{"formula": "Ba5Pt2O9(O2)", "sg": "C2/c, No. 15", "case": "(Pt_Ba + Ba_Pt) defect complex, charge: 0", "xc": "ML-r²SCAN", "swap energy ΔE_swap for two nearby atoms [eV]": 3.87}